Approximate values from a learned model for materials that may not exist

## silver (110) (Fm-3m)/K2PtS2 (011) (Immm) interface
ML-r2SCAN+rVV10 with HSE06 band edges results
remark: this method failed a lab check
electron barrier: 0.84 eV

## P63/mmc AuSn(10-11) on Pm-3m CsPbCl3(100)
ML-r2SCAN+rVV10 with HSE06 band edges results
remark: this method failed a lab check
electron barrier: 0.82 eV